Machine-learning estimates, not calculations

## SrHfO3(001) [Pnma]/Ga2AsP(100) [P-4m2] [zincblende (110)] junction
ML-predicted r2SCAN+rVV10 results
ideal work of separation (W_sep): 1.27 J/m²

## Pnna SnWO4(010) on P63/mmc K3P(10-10)
ML-predicted r2SCAN+rVV10 results
ideal work of separation (W_sep): 0.92 J/m²

## Pm-3m BaZrO3(100) on Pnnm OsSb2(101)
ML-predicted r2SCAN+rVV10 results
ideal work of separation (W_sep): 1.15 J/m²

## Ba2Nb5O9(001) [P4/mmm]/PbZrO3(001) [Pbam] junction
ML-predicted r2SCAN+rVV10 results
remark: this method failed a lab check: work of separation
ideal work of separation (W_sep): 2.61 J/m²

## Pm-3m AuZn(111) on Amm2 BaTiO3(010)
ML-predicted r2SCAN+rVV10 results
remark: this method failed a lab check: work of separation
ideal work of separation (W_sep): 1.01 J/m²

## MoP(10-10) [P-6m2]/GaAs(100) [F-43m] junction
ML-predicted r2SCAN+rVV10 results
remark: this method failed a lab check: work of separation
ideal work of separation (W_sep): 1.23 J/m²

## ScS(100) [Fm-3m]/BaMg2P2(0001) [P-3m1] junction
ML-predicted r2SCAN+rVV10 results
remark: this method failed a lab check: work of separation
ideal work of separation (W_sep): 0.83 J/m²

## AgTaF6(001) [P42/mcm]/NaI(100) [Fm-3m] junction
ML-predicted r2SCAN+rVV10 results
ideal work of separation (W_sep): 0.55 J/m²

## Ag(001) on LaGaO3(010) (orthorhombic perovskite structure)
ML-predicted r2SCAN+rVV10 results
remark: this method failed a lab check: a work of adhesion's change between two substrates
separation work: 1.49 J/m²

## Pnma TaVO5(010) on R-3m KTbS2(0001)
ML-predicted r2SCAN+rVV10 results
ideal work of separation (W_sep): 0.44 J/m²

## CoAl(111) [Pm-3m]/PbTiO3(100) [P4mm] junction
ML-predicted r2SCAN+rVV10 results
remark: this method failed a lab check: work of separation
ideal work of separation (W_sep): 2.21 J/m²

## Fe3O4(100) [Fd-3m]/Cu3TaSe4(110) [P-43m] junction
ML-predicted r2SCAN+rVV10 results
remark: this method failed a lab check: work of separation
ideal work of separation (W_sep): 0.72 J/m²

## TiRu(110) [Pm-3m]/Ti5Si3(10-10) [P63/mcm] junction
ML-predicted r2SCAN+rVV10 results
ideal work of separation (W_sep): 5.02 J/m²

## Sr(001) on top of MoB2(10−14)
ML-predicted r2SCAN+rVV10 results
remark: this method has passed no lab check, and failed one on pairs that react
separation work: 2.17 J/m²

## Al(111) [Fm-3m]/BeSe(110) [F-43m] junction
ML-predicted r2SCAN+rVV10 results
remark: this method failed a lab check: work of separation
ideal work of separation (W_sep): 0.3 J/m²

## ZrO2(101) [P42/nmc]/SrIn2P2(0001) [P63/mmc] junction
ML-predicted r2SCAN+rVV10 results
ideal work of separation (W_sep): 0.99 J/m²